Estimated by a model fitted to DFT

| Formula | Theory | Remark | Work of separation [J m-2] |
|---|---|---|---|
| P4/mbm Hf3Si2(100) on Fm-3m Rb2PtCl6(100) | estimated r2SCAN+rVV10 | this method failed a lab check: work of separation | 1 |
| ZnGa2O4 (100) [Fd-3m]/MgMoN2 (10-12) [P6_3/mmc] stack | estimated r2SCAN+rVV10 | - | 2.2 |
| Nb2B3 (010) [Cmcm]/MgAu (110) [Pm-3m] stack | estimated r2SCAN+rVV10 | - | 2.8 |
| Fm-3m HgPo(110) on P63/mmc BN(0001) | estimated r2SCAN+rVV10 | this method failed a lab check: work of separation | 0.4 |
| AgGaSe2 (110) [I-42d]/MgGeAs2 (110) [I-42d] stack | estimated r2SCAN+rVV10 | - | 1.2 |
| SrTiO3 (100) [Pm-3m]/Si3Ge (110) [P-4m2] [diamond structure (100)] stack | estimated r2SCAN+rVV10 | - | 1.8 |
| ScAl3 (111) [Pm-3m]/MgO (100) [Fm-3m] stack | estimated r2SCAN+rVV10 | this method failed a lab check: work of separation | 0.7 |
| Sr3P2O8 (0001) [R-3m]/BaO (100) [Fm-3m] stack | estimated r2SCAN+rVV10 | - | 0.6 |